Estimates, from a fitted model

Columns: ML-estimated optical dielectric constant; ML-estimated characteristic Debye temperature [kelvin]; ML-estimated bulk modulus [GPa]
Cs₃GdCl₆ | 2.57 148 16.3
Lu₀.₉₉₅Ce₀.₀₀₅SbO₄ | 3.80 410 172
PI₅ | 6.2 97.0 8.5
Mn₂Ru₃O₈ | 8.4 425 166
CuF | 3.43 233 62
HgI₀.₀₅Te₀.₉₅ | 13.0 134 41.2
HoVS₄ | 7.3 268 61
Nd₀.₈₇Sr₀.₁₃NiO₂ | 5.5 395 138
TcF₄ | 2.78 291 27.4
Pnma Hf₀.₂Sn₀.₈Se | 14.3 200 37.2
Pr₂C₂O₇ | 3.33 408 94
Sr₀.₂Zn₀.₈F₂ | 2.14 345 78
Pb₁.₈₃Zn₀.₉Nb₁.₁O₆.₃₉ | 5.7 310 123
RbSc(MoO4)2 | 3.24 273 26.5
C2/m ClBr₃ | 4.85 122 8.2
CdZn₂As₂ | 16.1 229 62